ML-r2SCAN+U gives MgNiZrO4 [P2/c] (at 300 K) an isotopically pure lattice thermal conductivity of 9.8 W/(m K). ML-r2SCAN+rVV10 predicts that HfK₃S₇Te [C2/c] has a mean electron mass of 2.16 electron masses. ML-r2SCAN+rVV10 gives Ca₂O₈Sn₃ [R3̄m] a hole mass of 3.7 m_e. ML-DFT-r2SCAN predicts that a (0001)-oriented surface of LiMg₃Pt₂Sc₂ [P3m1] has a surface energy of 0.84 J/m².